formula	space group	system	method	remark	acceptor ionization energy (-/0) [eV]
CdBeTe2	I-42d	Li on Cd's site	ML-DD-RSH-CAM	further charges may be stable	0.1
MgSnSb2	I-42d	Al on Sn's site	ML-r2SCAN+rVV10 with HSE06 band edges	further charges may be stable	0.0
Y12GeSe20	I23	interstitial Se	ML-hybrid DFT (HSE06)	further charges may be stable	1.5
CaGeSiO$_{5}$	No. 15	boron replacing silicon	ML-DD-RSH-CAM	further charges may be stable	2.8
Mg$_{2}$P$_{2}$Se$_{6}$	No. 148	fluorine replacing selenium	ML-r2SCAN+rVV10 with HSE06 band edges	further charges may be stable	0.9
Rb3IO5	Cmcm	Ba on Rb's site	ML-r2SCAN with HSE06 band edges	further charges may be stable	3.2
Ba$_{3}$CaCu$_{8}$S$_{2}$O$_{6}$	No. 146	interstitial hydrogen atom	ML-r2SCAN with HSE06 band edges	further charges may be stable	1.6
BaRb$_{2}$SiS$_{4}$	No. 23	phosphorus replacing sulfur	ML-hybrid DFT (HSE06)	further charges may be stable	1.9